Values estimated by a neural network (not first-principles results):

ML-r2SCAN+rVV10 run on Ag6In4YLaTe12 in Cc finished: me* = 0.18 m_0
ML-r2SCAN with HSE06's shift run on amorphous Y62Si38 oxynitride with 48% N (remark: a learned potential made the glass; this method failed a lab check) finished: estimated Tauc gap = 3.9 eV